Estimated by a model fitted to DFT

{"compound": "I4/mcm CoSn2(100) on Immm Rb2PtS2(011)", "method": "ML-r²SCAN+rVV10", "remark": "this method failed a lab check: work of separation", "interfacial work of separation [J/m^2]": 0.43}
{"compound": "Rh(111) on TiB(101) (FeB structure)", "method": "ML-r²SCAN+rVV10", "remark": "this method has passed no lab check, and failed one on pairs that react", "interfacial work of separation [J/m^2]": 4.75}
{"compound": "AgAlS2 (101)/GaP (110) junction", "method": "ML-r²SCAN+rVV10", "interfacial work of separation [J/m^2]": 0.68}
{"compound": "α-W (111)/FeSn (10-10) junction", "method": "ML-r²SCAN+rVV10", "interfacial work of separation [J/m^2]": 3.68}
{"compound": "ZnGa2Te4 (100)/PrOCl (001) junction", "method": "ML-r²SCAN+rVV10", "interfacial work of separation [J/m^2]": 0.2}
{"compound": "Pm-3m RbCaF3(110) on P42/nmc ZrO2(100)", "method": "ML-r²SCAN+rVV10", "interfacial work of separation [J/m^2]": 1.53}
{"compound": "Tc (0001)/Rh2P (111) junction", "method": "ML-r²SCAN+rVV10", "interfacial work of separation [J/m^2]": 3.36}
{"compound": "P-3m1 ZrSe2(0001) on Fm-3m Ar(110)", "method": "ML-r²SCAN+rVV10", "interfacial work of separation [J/m^2]": 0.13}
{"compound": "Bi4Se3 (0001)/cubic TaN (100) junction", "method": "ML-r²SCAN+rVV10", "interfacial work of separation [J/m^2]": 1.01}
{"compound": "P4/nmm NdSF(001) on I-4 Cu2ZnSnSe4(001)", "method": "ML-r²SCAN+rVV10", "interfacial work of separation [J/m^2]": 0.87}
{"compound": "NdMg2 (110)/HfS2 (0001) junction", "method": "ML-r²SCAN+rVV10", "remark": "this method failed a lab check: work of separation", "interfacial work of separation [J/m^2]": 1.42}
{"compound": "Ag (001)–C-ended Ti3AlC (111) (antiperovskite structure) interface", "method": "ML-r²SCAN+rVV10", "remark": "this method has passed no lab check, and failed one on pairs that react", "interfacial work of separation [J/m^2]": 2.39}
{"compound": "Mo2C (111)/Ta (110) junction", "method": "ML-r²SCAN+rVV10", "interfacial work of separation [J/m^2]": 4.62}
{"compound": "PtGeSe (010)/Te (10-10) junction", "method": "ML-r²SCAN+rVV10", "interfacial work of separation [J/m^2]": 0.4}
{"compound": "SiGe (110)/AlGaAs2 (112) [zincblende (110)] junction", "method": "ML-r²SCAN+rVV10", "interfacial work of separation [J/m^2]": 2.33}
{"compound": "Fm-3m LiBr(100) on I-42m Cu2CdSiTe4(103)", "method": "ML-r²SCAN+rVV10", "interfacial work of separation [J/m^2]": 0.21}
{"compound": "V3B2 (100)/SrAl4O7 (100) junction", "method": "ML-r²SCAN+rVV10", "remark": "this method failed a lab check: work of separation", "interfacial work of separation [J/m^2]": 1.81}
{"compound": "P63/mmc PdTe(10-10) on P6/mmm NbAu2(11-20)", "method": "ML-r²SCAN+rVV10", "interfacial work of separation [J/m^2]": 2.05}
{"compound": "Ta (100)/SrGd2O4 (001) junction", "method": "ML-r²SCAN+rVV10", "remark": "this method failed a lab check: work of separation", "interfacial work of separation [J/m^2]": 2.72}
{"compound": "LaZn5 (11-21)/Ca2Sn (100) junction", "method": "ML-r²SCAN+rVV10", "remark": "this method failed a lab check: work of separation", "interfacial work of separation [J/m^2]": 1.49}
{"compound": "Pmmn Ag3Sn(100) on Fm-3m InTe(111)", "method": "ML-r²SCAN+rVV10", "interfacial work of separation [J/m^2]": 0.99}
{"compound": "ZrTe (11-20)/AgScSe2 (0001) junction", "method": "ML-r²SCAN+rVV10", "remark": "this method failed a lab check: work of separation", "interfacial work of separation [J/m^2]": 1.37}
{"compound": "Ni3P (110)/CsBr (110) junction", "method": "ML-r²SCAN+rVV10", "remark": "this method failed a lab check: work of separation", "interfacial work of separation [J/m^2]": 0.53}
{"compound": "Pmmn Cu3Sn(021) on Cmc21 WP2(111)", "method": "ML-r²SCAN+rVV10", "interfacial work of separation [J/m^2]": 2.19}